glassy AlSrTaOx (Al:Sr:Ta = 42:30:28)
functional: ML-r2SCAN+rVV10
remark: a learned potential made the glass
formation energy relative to the pure elements: -3.23 eV atom⁻¹

amorphous W94Ba6 oxynitride with 36% N
functional: ML-r2SCAN+rVV10
remark: a learned potential made the glass
formation energy relative to the pure elements: -1.69 eV atom⁻¹

amorphous In39Ge19P7Se35
functional: ML-r2SCAN+rVV10
remark: a learned potential made the glass
formation energy relative to the pure elements: -0.31 eV atom⁻¹

glassy Ta–Ni–Te (83 at.% Ta, 11 at.% Ni and 6 at.% Te)
functional: ML-DFT (r2SCAN)
remark: a learned potential made the glass
formation energy relative to the pure elements: 0.08 eV atom⁻¹

amorphous Zn55Si33W12 oxide
functional: ML-r2SCAN+rVV10
remark: a learned potential made the glass
formation energy relative to the pure elements: -2.24 eV atom⁻¹

amorphous As54Al46 oxide
functional: ML-r2SCAN+rVV10
remark: a learned potential made the glass
formation energy relative to the pure elements: -2.26 eV atom⁻¹

glassy Ga–Te–Se (58 at.% Ga, 30 at.% Te and 12 at.% Se)
functional: ML-r2SCAN+rVV10
remark: a learned potential made the glass
formation energy relative to the pure elements: -0.26 eV atom⁻¹

glassy AlHfMgOx (Al:Hf:Mg = 52:45:3)
functional: ML-r2SCAN+rVV10
remark: a learned potential made the glass
formation energy relative to the pure elements: -3.47 eV atom⁻¹